Estimated by a model fitted to DFT

NiB(111)/PtSe$_2$(0001) interface by ML-predicted r2SCAN+rVV10 => interfacial work of separation 0.7 J m⁻²
VH$_2$(111)/Ba$_4$Ta$_2$O$_9$(0001) interface by ML-predicted r2SCAN+rVV10 (remark: this method failed a lab check: work of separation) => interfacial work of separation 0.4 J m⁻²